| formula | space group | system | method | remark | result |
|---|---|---|---|---|---|
| Sr2Al6Ni2O13 | P2_1 | - | ML-DFT (r2SCAN) | - | mean electron effective mass 8.7 m_e |
| (301)-oriented Mg4Hf4Zr8N16H surface | I4mm | - | ML-DFT (r2SCAN) | - | work function 2.28 eV |
| (112)-oriented CrB surface | I4_1/amd | - | an ML model of the study of adsorption in HSE06+D4 (starting from r2SCAN+rVV10's structures) | - | adsorption energy of S by HSE06+D4 -1.97 eV |
| Hf3B4 | Immm | - | ML-PBEsol + SOC | - | phonon-limited resistivity at 300 K 14.3 μΩ cm |
| amorphous Al19Ge4Te77 | - | - | ML-hybrid DFT (HSE06) | a learned potential made the glass | predicted gap without tail states 1.39 eV |
| LuCdAsSe | P6_3mc | - | ML-r2SCAN+rVV10 | - | mean electron effective mass 0.42 m_e |
| Sb2O5 | Imm2 | - | ML-r2SCAN+U | - | predicted band gap 1.32 eV |
| In2SnSe3 | P-3m1 | Sn/In site exchange, charge: 0 | ML-DFT (r2SCAN) | - | energy to exchange two nearby atoms 0.05 eV |
| Cd3Al on amorphous ZrO2 | - | - | ML-DFT (r2SCAN) | a learned potential made the glass | unrelaxed work of separation 1.05 J/m² |
| (111)-oriented BaAg2SiTe4 surface | I4cm | - | ML-r2SCAN+rVV10 | - | ionization energy 4.66 eV |
| SrLaSn6 | Pmm2 | - | ML-DFT (r2SCAN) | - | plasma frequency 4.34 eV |
| Sr9Ca6Sn5O5 | P2_1 | - | ML-DFT (r2SCAN) | - | mean linear thermal expansion at 300 K 14.5 ppm/K |
| Sr4NbCuO7 | Cc | - | ML-DFT (r2SCAN) | - | predicted band gap 2.16 eV |
| amorphous In67Si22Sn7W4 oxide | - | - | ML-r2SCAN with HSE06's shift | a learned potential made the glass; this method failed a lab check | predicted Tauc gap 3.01 eV |
| (100)-oriented SrIrCd2 surface | Cmcm | - | ML-DFT (r2SCAN) | - | work function 3.39 eV |
| KAgBi2S4 | P2/m | - | ML-hybrid DFT (HSE06) | - | predicted band gap 1.30 eV |
| Ba2AgSc4Ga3 | P-4m2 | - | ML-DFT (r2SCAN) | - | plasma frequency 1.74 eV |
| Mg2Pt5GaB2 | P4/mbm | - | ML-DFT (r2SCAN) | - | plasma frequency 4.67 eV |
| DyH2(110)/Sb2Se3(100) junction | - | - | ML-r2SCAN+rVV10 | this method failed a lab check | work of separation 1.62 J/m² |
| a-Co58B32C10 | - | - | ML-DFT (r2SCAN) | a learned potential made the glass; the modulus is about 15% above a fully relaxed glass's | Young's modulus 215 GPa |
| MgAu2P | Cmcm | - | ML-r2SCAN, quasi-harmonic to first order | - | mean linear thermal expansion at 300 K by r2SCAN 17.5 10⁻⁶/K |
| amorphous Hf86B10Sc4 oxynitride with 20% N | - | - | ML-DFT (r2SCAN) | a learned potential made the glass | static dielectric constant 20.2 |
| (110)-oriented Sc2CoPdGa4 surface | Amm2 | - | ML-DFT (r2SCAN) | - | work function 3.96 eV |
| a-P14As4Te82 | - | - | ML-r2SCAN+rVV10 | a learned potential made the glass | Young's modulus 19.7 GPa |